Estimates, from a fitted model

# ML-estimated forbidden gap [electron volts]; ML-estimated Vickers hardness [gigapascals]; ML-estimated θ_D [K]
Bi<sub>1.75</sub>Sb<sub>0.25</sub>Se<sub>3</sub>, 0.58, 1.0, 170
Cs<sub>2</sub>HgTe<sub>2</sub>H<sub>4</sub>O<sub>2</sub>, 1.90, 1.0, 130
PdRb<sub>2</sub>Ge<sub>2</sub>, 1.31, 2.0, 160
FeSr<sub>3</sub>S<sub>4</sub>Br, 1.57, 2.2, 260
GeS<sub>2</sub>O<sub>6</sub>, 5.79, 3.8, 320
Ag<sub>0.18</sub>PTe<sub>0.3</sub>Se<sub>1.7</sub>, 1.71, 1.6, 170
Sc<sub>2</sub>Se<sub>3</sub>, 1.52, 3.5, 300
InClO, 4.07, 2.1, 240
YI2Cl0.05F0.95, 4.05, 1.6, 160
LiLaSe2 (R-3m), 2.63, 1.9, 230
RbGa2, 0.59, 2.3, 220
AgBiCl<sub>6</sub>Rb<sub>2</sub>, 2.67, 0.77, 160
BeSr<sub>2</sub>As<sub>2</sub>, 1.42, 4.2, 290
CsRbP<sub>1.94</sub>Ta<sub>0.06</sub>Se<sub>8</sub>, 2.15, 1.0, 140
PdCCl<sub>2</sub>O, 2.64, 1.8, 150
MoLiNaO<sub>4</sub>, 4.44, 3.3, 410
SmS2, 1.97, 3.5, 310
SnZn<sub>4</sub>Na<sub>20</sub>Se<sub>16</sub>, 2.62, 1.2, 220
TlLiTe<sub>2</sub>, 0.54, 0.77, 140
RbP<sub>3</sub>PbS<sub>9</sub>, 2.60, 1.4, 190
Bi<sub>1.2</sub>As<sub>0.8</sub>Zr<sub>2</sub>O<sub>7</sub>, 3.28, 6.0, 390
ScMnPO<sub>5</sub>, 4.30, 6.1, 560
Zn<sub>0.86</sub>Mn<sub>0.14</sub>Ga<sub>2</sub>Se<sub>4</sub>, 2.41, 2.9, 250
CrScRbS<sub>5</sub>, 1.26, 2.7, 260
Ba<sub>0.01</sub>Sr<sub>0.99</sub>HfN<sub>2</sub>, 1.71, 13, 470
CuSmTeO, 2.19, 3.9, 240
Li<sub>2</sub>In<sub>2</sub>Si<sub>0.99</sub>Ge<sub>0.01</sub>S<sub>6</sub>, 3.63, 2.7, 280
Cd<sub>2</sub>In<sub>2</sub>P<sub>2</sub>WS<sub>4</sub>, 1.61, 2.9, 210
K<sub>2</sub>Cd<sub>3</sub>Sn<sub>2</sub>S<sub>8</sub>, 2.49, 1.6, 190
Sr<sub>2</sub>Ni<sub>0.96</sub>Mg<sub>0.04</sub>WO<sub>6</sub>, 3.19, 8, 420
Cd0.9Hg0.1Te, 1.11, 0.67, 160
VCa<sub>2</sub>O<sub>4</sub>, 0.66, 9, 570